Rough figures, taken from calculations and perturbed at random.

At the approximate hybrid DFT (HSE06) level, the binding energy (positive if they attract) (between neutral defects) for a N(i)-As(Si) pair in diamond cubic Si is 0.9 eV.
Turning to a F(i)-F(i) pair in 4H-SiC (P63mc, hexagonal) (remark: the host may rearrange around F_i–F_i(+2)), the approximate hybrid DFT (HSE06) metastable transition level below conduction band (+2/+1) amounts to about 1.51 eV.
We consider a Zr(Si)-B(Si) pair in low quartz (SiO2), for which the approximate hybrid DFT (HSE06) binding energy (positive if they attract) (between neutral defects) is 1.35 eV.
The binding energy (positive if they attract) (between neutral defects) that approximate hybrid DFT (HSE06) assigns to a V(Al)-N(O) pair in rhombohedral perovskite AlLaO3 is 4.13 eV.
For a system consisting of Bi in place of Ge or Si at the interface of Si on Si0.75Ge0.25(001) (1.66×10¹⁴ per cm²) (remark: the alloy is an ordered stand-in), the approximate DFT (r2SCAN) segregation energy (from the interior of Si) is 0.01 eV.
